Machine-learning estimates, not calculations

Within estimated hybrid DFT (HSE06), the Cl-Na pair (ClO–NaZr) in monoclinic ZrO2 in P21/c (remark: shallow levels aren't counted) is found to have an E_CBM - E(+2/0) of 4.45 eV.
Within ML-hybrid DFT (HSE06), As on O's site next to F on O's site in rutile TiO2 in P42/mnm (remark: shallow levels aren't counted) is found to have an E_CBM - E(+4/+2) of 1.6 eV.